| formula | functional | remark | result |
|---|---|---|---|
| GaSb0.0625As0.9375–Zn0.375Mg0.625S0.5Se0.3125Te0.1875 heterointerface on a (110) GaAs substrate | ML-HSE06+SOC | this method failed a lab check | VBM of GaAs0.9375Sb0.0625 relative to Zn0.375Mg0.625S0.5Se0.3125Te0.1875 1.29 eV |
| Cd0.75Zn0.25Se–Ga0.3125Al0.6875As heterointerface on a (001) In0.625Ga0.375As substrate | ML-HSE06+SOC | this method failed a lab check | VBM of Zn0.25Cd0.75Se relative to Al0.6875Ga0.3125As -0.67 eV |
| GaSb/In0.25Al0.625Ga0.125Sb on InP(110) | ML-HSE06+SOC | this method failed a lab check | VBM of GaSb relative to In0.25Al0.625Ga0.125Sb 0.18 eV |
| Ga0.125In0.875As–Al0.5625Ga0.4375As0.625Sb0.375 heterointerface on a (001) In0.125Al0.875Sb substrate | ML-HSE06+SOC | this method failed a lab check | VBM of In0.875Ga0.125As relative to Al0.5625Ga0.4375As0.625Sb0.375 -0.16 eV |
| MgSe0.125S0.875–Mg0.75Hg0.25S heterointerface on a (001) ZnSe substrate | ML-HSE06+SOC | this method failed a lab check | VBM of MgS0.875Se0.125 relative to Hg0.25Mg0.75S -0.39 eV |
| Al0.125In0.875P–Al0.75In0.25As heterointerface on a (001) In0.625Al0.375As substrate | ML-HSE06+SOC | this method failed a lab check | VBM of In0.875Al0.125P relative to In0.25Al0.75As -0.16 eV |
| ZnTe/In0.25Al0.75As0.875P0.125 on In0.625Al0.375As(001) | ML-HSE06+SOC | this method failed a lab check | VBM of ZnTe relative to In0.25Al0.75As0.875P0.125 0.34 eV |
| In0.4375Al0.5625As/InAs0.75P0.25 on InP(001) | ML-HSE06+SOC | this method failed a lab check | VBM of In0.4375Al0.5625As relative to InAs0.75P0.25 -0.30 eV |
| GaP0.875As0.125–Al0.6875In0.3125P heterointerface on a (001) AlAs0.4375P0.5625 substrate | ML-HSE06+SOC | this method failed a lab check | VBM of GaAs0.125P0.875 relative to In0.3125Al0.6875P 0.49 eV |
| Zn0.0625Cd0.9375S0.0625Te0.9375/Al0.5Ga0.5Sb on CdTe(110) | ML-HSE06+SOC | this method failed a lab check | VBM of Zn0.0625Cd0.9375S0.0625Te0.9375 relative to Al0.5Ga0.5Sb -0.71 eV |
| Ga0.625Al0.375As–AlP heterointerface on a (001) GaAs substrate | ML-HSE06+SOC | this method failed a lab check | VBM of Al0.375Ga0.625As relative to AlP 0.72 eV |
| Ga0.625In0.375As–AlSb0.4375As0.5625 heterointerface on a (001) GaAs substrate | ML-HSE06+SOC | this method failed a lab check | VBM of In0.375Ga0.625As relative to AlAs0.5625Sb0.4375 -0.02 eV |
| GaP0.0625As0.9375–Al0.875In0.125P heterointerface on a (001) Al0.75In0.25P substrate | ML-HSE06+SOC | this method failed a lab check | VBM of GaAs0.9375P0.0625 relative to In0.125Al0.875P 1.00 eV |
| In0.1875Al0.375Ga0.4375N–GaN heterointerface on a (0001) HgO substrate | ML-HSE06+SOC | this method failed a lab check | VBM of In0.1875Al0.375Ga0.4375N relative to GaN -0.14 eV |
| In0.375Ga0.625As0.5625Sb0.4375/AlAs0.5625Sb0.4375 on In0.75Al0.25As(001) | ML-HSE06+SOC | this method failed a lab check | VBM of In0.375Ga0.625As0.5625Sb0.4375 relative to AlAs0.5625Sb0.4375 0.46 eV |
| In0.6875Ga0.3125P/AlAs0.875Sb0.125 on GaAs(001) | ML-HSE06+SOC | this method failed a lab check | VBM of In0.6875Ga0.3125P relative to AlAs0.875Sb0.125 -0.16 eV |
| Mg0.3125Hg0.6875Te–Mg0.6875Cd0.3125Te heterointerface on a (001) Hg0.25Zn0.75Te substrate | ML-HSE06+SOC | this method failed a lab check | VBM of Hg0.6875Mg0.3125Te relative to Cd0.3125Mg0.6875Te 0.64 eV |
| Zn0.6875Mg0.3125Se0.0625Te0.9375–GaSb heterointerface on a (001) GaSb substrate | ML-HSE06+SOC | this method failed a lab check | VBM of Zn0.6875Mg0.3125Se0.0625Te0.9375 relative to GaSb -0.99 eV |
| Al0.5625In0.4375As–AlP0.625As0.375 heterointerface on a (110) GaAs substrate | ML-HSE06+SOC | this method failed a lab check | VBM of In0.4375Al0.5625As relative to AlAs0.375P0.625 0.67 eV |
| Hg0.3125Mg0.6875Se0.9375Te0.0625–In0.625Ga0.375As0.625Sb0.375 heterointerface on a (110) GaSb substrate | ML-HSE06+SOC | this method failed a lab check | VBM of Hg0.3125Mg0.6875Se0.9375Te0.0625 relative to In0.625Ga0.375As0.625Sb0.375 -1.29 eV |
| Al0.25In0.75As–In0.25Al0.75As0.1875Sb0.8125 heterointerface on a (001) InAs0.6875Sb0.3125 substrate | ML-HSE06+SOC | this method failed a lab check | VBM of In0.75Al0.25As relative to In0.25Al0.75As0.1875Sb0.8125 -0.17 eV |
| Ga0.3125In0.6875As–In0.25Ga0.75As0.5625Sb0.4375 heterointerface on a (001) ZnTe substrate | ML-HSE06+SOC | this method failed a lab check | VBM of In0.6875Ga0.3125As relative to In0.25Ga0.75As0.5625Sb0.4375 -0.31 eV |
| Ge0.8125Sn0.1875–Ge0.25Si0.75 heterointerface on a (110) Si0.625Ge0.375 substrate | ML-HSE06+SOC | this method failed a lab check | VBM of Sn0.1875Ge0.8125 relative to Si0.75Ge0.25 0.99 eV |
| InP0.6875As0.3125–Ga0.9375In0.0625Sb heterointerface on a (110) InP substrate | ML-HSE06+SOC | this method failed a lab check | VBM of InAs0.3125P0.6875 relative to In0.0625Ga0.9375Sb -1.12 eV |
| Al0.625In0.375N–Ga0.8125In0.1875N heterointerface on a (10−10) GaN substrate | ML-HSE06+SOC | this method failed a lab check | VBM of In0.375Al0.625N relative to In0.1875Ga0.8125N -0.18 eV |
| In0.25Ga0.75As0.75Sb0.25–In0.125Al0.6875Ga0.1875As0.5625Sb0.4375 heterointerface on a (001) GaSb substrate | ML-HSE06+SOC | this method failed a lab check | VBM of In0.25Ga0.75As0.75Sb0.25 relative to In0.125Al0.6875Ga0.1875As0.5625Sb0.4375 0.27 eV |
| Al0.875In0.125P–Ge0.8125Si0.1875 heterointerface on a (001) Si substrate | ML-HSE06+SOC | this method failed a lab check | VBM of In0.125Al0.875P relative to Si0.1875Ge0.8125 -1.47 eV |
| AlP0.5625As0.4375–Al0.25Ga0.75As0.5Sb0.5 heterointerface on a (110) Ge substrate | ML-HSE06+SOC | this method failed a lab check | VBM of AlAs0.4375P0.5625 relative to Al0.25Ga0.75As0.5Sb0.5 -1.36 eV |
| GaP/In0.875Al0.125As0.6875P0.3125 on In0.1875Al0.8125P(110) | ML-HSE06+SOC | this method failed a lab check | VBM of GaP relative to In0.875Al0.125As0.6875P0.3125 -0.66 eV |
| Al0.6875Ga0.3125As0.5P0.5/GaAs0.0625Sb0.9375 on InP(001) | ML-HSE06+SOC | this method failed a lab check | VBM of Al0.6875Ga0.3125As0.5P0.5 relative to GaAs0.0625Sb0.9375 -1.14 eV |
| In0.4375Al0.5625As0.375Sb0.625/In0.125Al0.875As0.375Sb0.625 on InAs(001) | ML-HSE06+SOC | this method failed a lab check | VBM of In0.4375Al0.5625As0.375Sb0.625 relative to In0.125Al0.875As0.375Sb0.625 0.15 eV |
| Al0.5In0.5As–AlSb0.1875As0.8125 heterointerface on a (001) InP substrate | ML-HSE06+SOC | this method failed a lab check | VBM of In0.5Al0.5As relative to AlAs0.8125Sb0.1875 -0.08 eV |